Surrogate-model predictions:

We ran ML-r2SCAN with HSE06 band edges on Co on Fe's site in Fe4Al2O9 in P21/c (remark: further charges may be stable) and found that its (+/0) charge transition level above the VBM is 1.2 eV.
We ran ML-r2SCAN with HSE06 band edges on a missing bismuth atom in Rb5BiMo4O16 in C2/c (remark: further charges may be stable) and found that its (+/0) charge transition level above the VBM is 1.5 eV.
When bromine substituting for tellurium in Sr2TeF2 in I4/mmm is calculated with ML-r2SCAN with HSE06 band edges (remark: further charges may be stable), the (+/0) charge transition level above the VBM is 2.9 eV.
We ran ML-HSE06 on lanthanum substituting for potassium in KNa2BO3 in Pmmn (remark: further charges may be stable) and found that its (+/0) charge transition level above the VBM is 4.5 eV.
When lanthanum substituting for radium in Ra3Sc4O9 in R-3m is calculated with ML-HSE06 (remark: further charges may be stable), the (+/0) charge transition level above the VBM is 4.3 eV.
We ran ML-HSE06 on an interstitial hydrogen atom in cubic scandium fluoride (remark: further charges may be stable) and found that its (+/0) charge transition level above the VBM is 6.5 eV.
When fluorine substituting for oxygen in LiCaAsO4 in P31c is calculated with ML-HSE06 (remark: further charges may be stable), the (+/0) charge transition level above the VBM is 3.6 eV.
We ran ML-HSE06 on a niobium interstitial in GaNbO4 (gallium niobate) in C2/c (remark: further charges may be stable) and found that its (+/0) charge transition level above the VBM is 4.0 eV.
When Al on Zn's site in Zn4SeS3 in P-43m is calculated with ML-r2SCAN with HSE06 band edges (remark: further charges may be stable), the (+/0) charge transition level above the VBM is 3.0 eV.
We ran ML-HSE06 on chlorine substituting for oxygen in Ga2O3 (gallium oxide) in C2/m (remark: further charges may be stable) and found that its (+/0) charge transition level above the VBM is 4.2 eV.
We ran ML-HSE06 on erbium substituting for barium in Ba2GaGeN in P2_1/m (remark: further charges may be stable; 4f levels left out) and found that its (+/0) charge transition level above the VBM is 0.4 eV.
When a scandium interstitial in K2Sc2HfS6 in C2/m is calculated with ML-HSE06 (remark: further charges may be stable), the (+/0) charge transition level above the VBM is 2.5 eV.
We ran ML-DD-RSH-CAM on a missing cesium atom in Cs3Au3Bi2 in Ibam (remark: further charges may be stable) and found that its (+/0) charge transition level above the VBM is 0.0 eV.
We ran ML-HSE06 on interstitial S in SrBe2S3 in P-3m1 (remark: further charges may be stable) and found that its (+/0) charge transition level above the VBM is 0.4 eV.
When tellurium substituting for antimony in BaMg2Sb2 in P-3m1 is calculated with ML-r2SCAN+rVV10 with HSE06 band edges (remark: further charges may be stable), the (+/0) charge transition level above the VBM is 1.3 eV.
We ran ML-HSE06 on Li on Mg's site in RbMgF3 in P63/mmc (remark: further charges may be stable) and found that its (+/0) charge transition level above the VBM is 0.6 eV.
When indium substituting for cadmium in CdZn4Se4S in Imm2 is calculated with ML-HSE06 (remark: further charges may be stable), the (+/0) charge transition level above the VBM is 2.3 eV.
When tellurium substituting for phosphorus in InP (indium phosphide) in F-43m is calculated with ML-HSE06 (remark: further charges may be stable), the (+/0) charge transition level above the VBM is 1.4 eV.
When O vacancy in RbLi4NbO5 in P-1 is calculated with ML-r2SCAN with HSE06 band edges (remark: further charges may be stable), the (+/0) charge transition level above the VBM is 3.6 eV.
We ran ML-HSE06 on a missing rubidium atom in RbPuO3 in Pm-3m (remark: further charges may be stable) and found that its (+/0) charge transition level above the VBM is 0.3 eV.
We ran ML-r2SCAN+rVV10 with HSE06 band edges on aluminum substituting for scandium in BiScTe3 in R3m (remark: further charges may be stable) and found that its (+/0) charge transition level above the VBM is 0.0 eV.
When Bi on In's site in AgCuInGaTe4 in I-4 is calculated with ML-HSE06 (remark: further charges may be stable), the (+/0) charge transition level above the VBM is 0.3 eV.
When F on Se's site in Zn2SiSe4 in I-4 is calculated with ML-r2SCAN+rVV10 with HSE06 band edges (remark: further charges may be stable), the (+/0) charge transition level above the VBM is 1.9 eV.
We ran ML-HSE06 on tantalum substituting for beryllium in BeCdSi2P4 in I-4 (remark: further charges may be stable) and found that its (+/0) charge transition level above the VBM is 1.3 eV.